Estimates from a network trained on simulations for known or invented materials

Task: estimate the ML-r2SCAN result for amorphous GeO2-SnO2-Ga2O3 (molar ratio 63.5:32.3:4.2) (remark: a learned potential made the glass).
Answer: total dielectric constant (electronic + ionic) 9

Task: estimate the ML-r2SCAN result for amorphous Hf0.55Ba0.45O1.25N0.2 (remark: a learned potential made the glass).
Answer: total dielectric constant (electronic + ionic) 16

Task: estimate the ML-r2SCAN result for amorphous Si0.56H0.44 (ρ = 2.694 g/cm³) (remark: a learned potential made the glass).
Answer: total dielectric constant (electronic + ionic) 16

Q: What does ML-r2SCAN give for amorphous HfO2-Al2O3-Nb2O5-SiO2 (molar ratio 54.9:17.6:13.1:14.4) (remark: a learned potential made the glass)?
A: The total dielectric constant (electronic + ionic) is 15.

Task: estimate the ML-r2SCAN result for amorphous B2O3-Al2O3-MgO-SiO2 (molar ratio 63.2:12.3:15.8:8.8) (remark: a learned potential made the glass).
Answer: total dielectric constant (electronic + ionic) 4.4

Task: estimate the ML-r2SCAN result for amorphous B58Si42 oxide (remark: a learned potential made the glass).
Answer: total dielectric constant (electronic + ionic) 3.6

Q: What does ML-r2SCAN give for amorphous SiO2-Al2O3-HfO2 (molar ratio 63.2:17:19.9) (remark: a learned potential made the glass)?
A: The total dielectric constant (electronic + ionic) is 6.5.

Q: What does ML-r2SCAN give for amorphous Hf0.62Y0.26La0.12O0.87N0.63 (remark: a learned potential made the glass)?
A: The total dielectric constant (electronic + ionic) is 23.

Task: estimate the ML-r2SCAN result for amorphous TiO2-ZrO2-Al2O3-SiO2 (molar ratio 56.4:28.7:6.4:8.5) (remark: a learned potential made the glass).
Answer: total dielectric constant (electronic + ionic) 22

Task: estimate the ML-r2SCAN result for amorphous Ga56Te24S20 (remark: a learned potential made the glass).
Answer: total dielectric constant (electronic + ionic) 16

Task: estimate the ML-r2SCAN result for amorphous In43Zn42Ga15 oxide (remark: a learned potential made the glass).
Answer: total dielectric constant (electronic + ionic) 14

Q: What does ML-r2SCAN give for amorphous Nb2O5-ZrO2 (molar ratio 39.9:60.1) (remark: a learned potential made the glass)?
A: The total dielectric constant (electronic + ionic) is 23.

Q: What does ML-r2SCAN give for amorphous Fe72Al28 oxide (remark: a learned potential made the glass)?
A: The total dielectric constant (electronic + ionic) is 13.

Q: What does ML-r2SCAN give for amorphous Lu38As22Nb40 (remark: a learned potential made the glass)?
A: The total dielectric constant (electronic + ionic) is 17.

Q: What does ML-r2SCAN give for amorphous Si81B19 oxynitride with 35% N (remark: a learned potential made the glass)?
A: The total dielectric constant (electronic + ionic) is 5.0.

Task: estimate the ML-r2SCAN result for amorphous Te73Y27 oxide (remark: a learned potential made the glass).
Answer: total dielectric constant (electronic + ionic) 17